| formula | functional | remark | static dielectric constant |
|---|---|---|---|
| non-crystalline Al0.55La0.26Ti0.19Ox | ML-r2SCAN | a learned potential made the glass | 16 |
| non-crystalline NbTaOx (Nb:Ta = 74:26) | ML-r2SCAN | a learned potential made the glass | 23 |
| non-crystalline SiLuOx (Si:Lu = 94:6) | ML-r2SCAN | a learned potential made the glass | 4.2 |
| amorphous As11Ge10Te79 | ML-r2SCAN | a learned potential made the glass | 31 |
| non-crystalline Ta0.59Si0.21La0.11Ti0.09Ox | ML-r2SCAN | a learned potential made the glass | 15 |
| amorphous Si66B24Bi10 oxide | ML-r2SCAN | a learned potential made the glass | 4.7 |
| amorphous Zn50In42Ge8 oxide | ML-r2SCAN | a learned potential made the glass | 14 |
| amorphous Ta54Bi46 oxide | ML-r2SCAN | a learned potential made the glass | 25 |
| non-crystalline Ca0.53Bi0.37Hf0.1Ox | ML-r2SCAN | a learned potential made the glass | 18 |
| non-crystalline zinc indium tin oxide (Zn0.73In0.15Sn0.12O1.195) | ML-r2SCAN | a learned potential made the glass | 14 |
| non-crystalline Al-Zr-O-N (cation ratio Al:Zr = 82:18, N/(N+O) = 0.3) | ML-r2SCAN | a learned potential made the glass | 12 |
| amorphous Ge28Se60Te12 | ML-r2SCAN | a learned potential made the glass | 9 |